A fitted model's guesses for possibly hypothetical materials

At the ML-r2SCAN+U level, KRbNb2Mo2O12 (P-1) shows a static dielectric constant κ of 17.
At the ML-r2SCAN, with HSE06's ε∞ level, La3Gd5O12 (I212121, #24) shows a static dielectric constant κ of 16.
At the ML-r2SCANh level, MnNaSi2O6 (C2/c, #15) shows a static dielectric constant κ of 8.
According to ML-r²SCAN, CoYZn2O5 (P63/mmc, #194) has a static dielectric constant κ of 13.
According to ML-r2SCAN+rVV10, MgCd7Te8 (F-43m) has a static dielectric constant κ of 10.
At the ML-r²SCAN level, ZnK3F5 (I4/mcm, #140) shows a static dielectric constant κ of 7.
According to ML-HSE, ZrNdSbO6 (P312, #149) has a static dielectric constant κ of 16.
According to ML-r²SCAN, TiSr2O4 (Fddd, #70) has a static dielectric constant κ of 10.
At the ML-r²SCAN level, NbTi2NiN5 (Cm, #8) shows a static dielectric constant κ of 77.
According to ML-r2SCAN+U and HSE06, RbCr(HPO3)2 (P-1) has a static dielectric constant κ of 5.9.
According to ML-r2SCANh, BiLaSr2O6 (R-3, #148) has a static dielectric constant κ of 21.
According to ML-r²SCAN, NbSr3ON3 (R3m, #160) has a static dielectric constant κ of 13.